Cu$_{6}$Te$_{3}$SeO$_{12}$F$_{4}$ (space group Amm2) | ML-r2SCAN+rVV10 | m$_{h}$* 7.1 m_e
Rh2(TeO4)3 (space group R-3) | ML-r²SCAN | m$_{h}$* 7.8 m_e
YAgSnSe3 (space group Cmcm) | ML-r²SCAN | m$_{h}$* 0.67 m_e
Ba3Sr6TiGe2O15 (space group R3m) | ML-r²SCAN | m$_{h}$* 5.9 m_e
C19H17FO (space group P21) | ML-r2SCAN+rVV10 | m$_{h}$* 10.2 m_e
Mg3Ni3PtO8 (space group R-3m) | ML-r2SCAN+U | m$_{h}$* 2.57 m_e
PdCr(NH3)4S4 (space group P-1) | ML-r2SCAN+rVV10 | m$_{h}$* 5.5 m_e
K2ZnNiO4 (space group P2/c) | ML-r²SCAN | m$_{h}$* 3.6 m_e